Estimates for ideal, clean interfaces

Crystal, Method, Remark, Work of separation [J/m²]
La(0001) [P6_3/mmc]/V(110) [Im-3m], ML-estimated r2SCAN+rVV10, -, 2.92
LaPt2(100) [Fd-3m]/YZn(100) [Pm-3m], ML-estimated r2SCAN+rVV10, -, 2.93
I4/mmm In(101) on P6/mmm YCo5(0001), ML-estimated r2SCAN+rVV10, -, 2.73
Mo2B(101) [I4/mcm]/La2O3(01-11) [P-3m1], ML-estimated r2SCAN+rVV10, this method failed a lab check: work of separation, 1.87